ML estimates for known or invented materials

ML-HSE06 run on Sr3Al3Si3Sn2H11 (P-1, No. 2) finished: predicted band-gap energy = 1.6 eV
ML-r2SCAN run on LiBa2Ge3 (P6/mmm, No. 191) finished: B0 = 39 GPa
ML-r2SCAN, from the Fermi surface run on RhBi (Pm-3m, No. 221) finished: average unscreened plasma frequency = 5.1 eV
ML-r2SCAN run on Y3As2Te (P-6m2, No. 187) finished: predicted band-gap energy = 0.0 eV